Estimates, from a fitted model

Columns: ML-estimated bulk modulus [GPa]; ML-estimated formation enthalpy per atom [eV/atom]; ML-estimated thermal conductivity [W/(m K)]; ML-estimated highest optical phonon frequency [cm⁻¹]; ML-estimated hardness [GPa]
Rb2As3: 16.4 -0.47 0.92 280 1.55
PbCoGd: 81 -0.40 1.89 201 3.06
KBaF3: 40.1 -3.67 2.42 303 0.71
CoK2F5: 31.6 -2.66 1.88 558 1.68
Cs0.94Dy0.06O1.87: 19.2 -1.15 0.84 1085 1.43
W0.97Bi0.03O3 (P21/c): 55 -2.15 5.5 1038 6.1
RhO(VO4): 54 -1.56 4.49 909 6.2
Sb2AgMo3: 100 -0.04 5.1 268 4.11